* In2Cu2Te3S [C2], Ir_In defect: ML-r²SCAN+rVV10 with HSE06 band edges (remark: further charges may be stable) charge-state transition level (0/-1) referenced to the VBM 0.56 eV
* alumotantite (aluminum tantalate), Co_Ta defect: ML-DD-RSH-CAM (remark: further charges may be stable) charge-state transition level (0/-1) referenced to the VBM 1.69 eV
* In3PS4 [I-43m], V_In defect: ML-r²SCAN with HSE06 band edges (remark: further charges may be stable) charge-state transition level (0/-1) referenced to the VBM 0.27 eV
* magnesium orthogermanate [Imma], In_Ge defect: ML-r²SCAN with HSE06 band edges (remark: further charges may be stable) charge-state transition level (0/-1) referenced to the VBM 1.61 eV
* NaCdAlTe3 [Cm], Te vacancy: ML-r²SCAN+rVV10 with HSE06 band edges (remark: further charges may be stable) charge-state transition level (0/-1) referenced to the VBM 1.66 eV
* Zn3CdTe4 [P-43m], Li_Cd defect: ML-HSE (remark: further charges may be stable) charge-state transition level (0/-1) referenced to the VBM 0.07 eV
* UKS3 [I4/mcm], K_U defect: ML-r²SCAN with HSE06 band edges (remark: further charges may be stable) charge-state transition level (0/-1) referenced to the VBM 0.49 eV
* AlInAg2Te4 [I-4], Sn_In defect: ML-DD-RSH-CAM (remark: further charges may be stable) charge-state transition level (0/-1) referenced to the VBM 1.48 eV
* high-barium disilicate, K_Ba defect: ML-DD-RSH-CAM (remark: further charges may be stable) charge-state transition level (0/-1) referenced to the VBM 2.68 eV
* Ge2SeS [P21/m], Al_Ge defect: ML-r²SCAN+rVV10 with HSE06 band edges (remark: further charges may be stable) charge-state transition level (0/-1) referenced to the VBM 0.82 eV
* GaZn3AgSe5 [P1], Ag_Zn defect: ML-r²SCAN with HSE06 band edges (remark: further charges may be stable) charge-state transition level (0/-1) referenced to the VBM 0.35 eV
* Li4Ge3S8 [P1], interstitial Ge: ML-r²SCAN with HSE06 band edges (remark: further charges may be stable) charge-state transition level (0/-1) referenced to the VBM 2.66 eV